Estimated by a model fitted to DFT

| Crystal | Method | Remark | Ideal work of separation [J m⁻²] |
|---|---|---|---|
| Cd(0001) on NiSi2(110) (fluorite structure) | estimated r²SCAN+rVV10 | this method has passed no lab check, and failed one on pairs that react | 1.26 |
| Co2Si (001)/Mo5Si3 (110) stack | estimated r²SCAN+rVV10 | - | 4.24 |